Cu2ScInO4 [P-3m1], for T = 300 K by ML-r2SCAN meta-GGA → κ_lat without phonon-isotope scattering 22.2 W/mK
Cs2CdP2O7 [Pnma], temperature: 300 by ML-r²SCAN+rVV10 → directionally averaged lattice thermal conductivity κl at 300 K for a monoisotopic composition (Peierls–Boltzmann equation, r2SCAN) 0.83 W/mK
LiGaSiSe4 [I-4], temperature: 300 by ML-r2SCAN meta-GGA → directionally averaged lattice thermal conductivity κl at 300 K for a monoisotopic composition (Peierls–Boltzmann equation, r2SCAN) 5.7 W/mK
AgScV2Te4 [P2/m] by ML-r²SCAN+rVV10 → directionally averaged lattice thermal conductivity κl at 300 K for a monoisotopic composition (Peierls–Boltzmann equation, r2SCAN) 1.18 W/mK
NaInGeO4 [P42/mmc], for T = 300 K by ML-r2SCAN meta-GGA → κ_lat without phonon-isotope scattering 4.9 W/mK
SnGeSeS [Pmn21], for T = 300 K by ML-r²SCAN+rVV10 → κ_lat without phonon-isotope scattering 2.82 W/mK
FrZn2HP2O8 [Cmce], temperature: 300 by ML-r2SCAN meta-GGA → directionally averaged lattice thermal conductivity κl at 300 K for a monoisotopic composition (Peierls–Boltzmann equation, r2SCAN) 1.07 W/mK
BeZn2SiAsPSe2 [Pmm2], temperature: 300 by ML-r2SCAN meta-GGA → directionally averaged lattice thermal conductivity κl at 300 K for a monoisotopic composition (Peierls–Boltzmann equation, r2SCAN) 24.3 W/mK
SrSnTeO6 [P312], for T = 300 K by ML-r2SCAN meta-GGA → κ_lat without phonon-isotope scattering 8.4 W/mK
Cs2MnSe2 [P42/m], for T = 300 K by ML-r²SCAN+rVV10 → κ_lat without phonon-isotope scattering 0.76 W/mK
CuReCl4 [P63/mmc] by ML-r²SCAN+rVV10 → directionally averaged lattice thermal conductivity κl at 300 K for a monoisotopic composition (Peierls–Boltzmann equation, r2SCAN) 1.75 W/mK
Cs4SrSn3Se9 [R3], temperature: 300 by ML-r²SCAN+rVV10 → directionally averaged lattice thermal conductivity κl at 300 K for a monoisotopic composition (Peierls–Boltzmann equation, r2SCAN) 0.269 W/mK
LiHgSbO4 [P-421m], for T = 300 K by ML-r²SCAN+rVV10 → κ_lat without phonon-isotope scattering 4.3 W/mK
Al2AmS4 [Cccm], temperature: 300 by ML-r2SCAN meta-GGA → directionally averaged lattice thermal conductivity κl at 300 K for a monoisotopic composition (Peierls–Boltzmann equation, r2SCAN) 3.12 W/mK
FrVO3 [Pbcm], for T = 300 K by ML-r2SCAN meta-GGA → κ_lat without phonon-isotope scattering 0.97 W/mK
In2VTe4 [P-3m1] by ML-r²SCAN+rVV10 → directionally averaged lattice thermal conductivity κl at 300 K for a monoisotopic composition (Peierls–Boltzmann equation, r2SCAN) 5.8 W/mK
CaSb2O4 [C2/m] by ML-r²SCAN+rVV10 → directionally averaged lattice thermal conductivity κl at 300 K for a monoisotopic composition (Peierls–Boltzmann equation, r2SCAN) 4.8 W/mK
KEuO2 [R-3m], for T = 300 K by ML-r2SCAN meta-GGA → κ_lat without phonon-isotope scattering 7.3 W/mK
Sn5Te8O22 [P63/m] by ML-r2SCAN meta-GGA → directionally averaged lattice thermal conductivity κl at 300 K for a monoisotopic composition (Peierls–Boltzmann equation, r2SCAN) 0.91 W/mK
Y4N2Te3 [P21/c], for T = 300 K by ML-r2SCAN meta-GGA → κ_lat without phonon-isotope scattering 2.03 W/mK
Na3Y2ScS6 [C2/m], temperature: 300 by ML-r2SCAN meta-GGA → directionally averaged lattice thermal conductivity κl at 300 K for a monoisotopic composition (Peierls–Boltzmann equation, r2SCAN) 3.3 W/mK
TlInS2 [R-3m], temperature: 300 by ML-r²SCAN+rVV10 → directionally averaged lattice thermal conductivity κl at 300 K for a monoisotopic composition (Peierls–Boltzmann equation, r2SCAN) 1.39 W/mK
RuO(AsO4) [C2/c], at 300 K by ML-r2SCAN meta-GGA → κ_lat without phonon-isotope scattering 11.6 W/mK
Sr2MgO2(SO4) [P21], for T = 300 K by ML-r2SCAN meta-GGA → κ_lat without phonon-isotope scattering 1.55 W/mK